Machine-learning estimates for known or invented materials

Crystal  Space group  Method  Energy of formation [eV per atom]
Be12 O21 Sb4  P31m  ML-r2SCAN meta-GGA  -2.45